# A fitted model's guesses for materials that may not exist (not calculations)

| compound | symmetry | case | functional | remark | result |
|---|---|---|---|---|---|
| monoclinic gallium tin sulfide Ga4SnS7 | Pc, no. 7 | nitrogen incorporated on the sulfur sublattice (NS) | ML-r2SCAN with HSE06 band edges | further charges may be stable | acceptor level (0/−) above Ev 0.68 eV |
| hexagonal Sr-Co-In compound SrCo2In9 | P6/mmm, no. 191 | - | ML-PBEsol+SOC | - | room-temperature resistivity 32.6 μΩ-cm |
| F-43m CdSe(110) on Fd-3m C(100) | - | - | ML-r2SCAN+rVV10 | this method failed a lab check | ideal work of separation 1.40 J/m² |
| triclinic NbGaGe3W3S16 | P-1, no. 2 | - | ML-r2SCAN+rVV10 | - | predicted band-gap energy 0.81 eV |
| Cs3Ag3Rh3Se4Br3 | P-1 | (20-3) surface | ML-DFT-r2SCAN | - | ionization potential 4.03 eV |
| Pm-3m HoMg(110) on Pmc21 AlInN2(010) [wurtzite (10-10)] | - | - | ML-r2SCAN+rVV10 | this method failed a lab check | ideal work of separation 2.99 J/m² |
| Tl3PSe2S2 | P-1 | interstitial Tl, in the growth that favours it most | ML-r2SCAN with HSE06 band edges | further charges may be stable | defect formation energy at mid-gap 1.10 eV |
| monoclinic lanthanum iron nitride La2FeN5 | P21/c, no. 14 | (10-2) slab | an ML model of the study of adsorption in HSE06 (starting from r2SCAN's structures) | - | HSE06 adsorption energy of OH -0.54 eV |
| Re(0001) on MoO3(100) (molybdite structure) | - | - | ML-r2SCAN+rVV10 with HSE06 band edges | - | n-type barrier height 0.40 eV |
| interface of LaAl0.25Ga0.75O3 with BiAlO3, pseudomorphic on CaSnO3(001) | - | - | an ML model of a dielectric-dependent hybrid+SOC | this method failed a lab check | valence band lineup (LaAl0.25Ga0.75O3 measured from BiAlO3) -0.71 eV |
| cubic hafnium selenide Hf3Se | Pm-3n, no. 223 | - | ML-DFT (LDA) | - | predicted band-gap energy 0.00 eV |
| tetragonal CuZn2O2Br2 | I4/mmm, no. 139 | - | ML-DFT-r2SCAN | - | effective hole mass 0.85 mₑ |